Surrogate-model predictions

monoclinic MoO2(10-1) deposited on CrB4(001)
functional: surrogate r²SCAN+rVV10
interface separation energy: 3.21 J/m^2

CuAu(101)/KCl(001) (rock salt structure)
functional: surrogate r²SCAN+rVV10
remark: this method failed a lab check: a work of adhesion's change between two substrates
work of interfacial separation per unit area: 0.39 J/m^2

Ti2C(100) deposited on Al(100)
functional: surrogate r²SCAN+rVV10
interface separation energy: 2.85 J/m^2

NbAu2(10-10) deposited on Zr5Al3C(10-11)
functional: surrogate r²SCAN+rVV10
interface separation energy: 4.44 J/m^2

tetragonal PbTiO3(100) deposited on SrMg2Sb2(0001)
functional: surrogate r²SCAN+rVV10
interface separation energy: 1.36 J/m^2

Ce(111)/ScPO4(100) (zircon structure)
functional: surrogate r²SCAN+rVV10
remark: this method failed a lab check: a work of adhesion's change between two substrates
work of interfacial separation per unit area: 1.23 J/m^2

Ta2Se(001) deposited on TiSi2(111) [Fddd]
functional: surrogate r²SCAN+rVV10
interface separation energy: 0.45 J/m^2

Ti3AlC(111) deposited on HfB12(111)
functional: surrogate r²SCAN+rVV10
interface separation energy: 7.31 J/m^2

Ru(0001) deposited on Pt2Si3(0001)
functional: surrogate r²SCAN+rVV10
interface separation energy: 3.74 J/m^2

LaPd3(100) deposited on SrGa4(101)
functional: surrogate r²SCAN+rVV10
interface separation energy: 3.13 J/m^2

SrHg(110) deposited on Ho(0001)
functional: surrogate r²SCAN+rVV10
interface separation energy: 1.74 J/m^2

HoAs(100) deposited on NiB(111)
functional: surrogate r²SCAN+rVV10
interface separation energy: 1.75 J/m^2

NbAs(001) deposited on V3S(110)
functional: surrogate r²SCAN+rVV10
interface separation energy: 4.06 J/m^2

TiB(001) deposited on Cu2CdGeTe4(110)
functional: surrogate r²SCAN+rVV10
remark: this method failed a lab check: work of separation
interface separation energy: 2.74 J/m^2

Ni2Si(001) deposited on NiGe(001)
functional: surrogate r²SCAN+rVV10
interface separation energy: 3.3 J/m^2

Au(001)/La-terminated La2SiO5(010) (X1 oxyorthosilicate structure)
functional: surrogate r²SCAN+rVV10
remark: this method failed a lab check: a work of adhesion's change between two substrates
work of interfacial separation per unit area: 0.82 J/m^2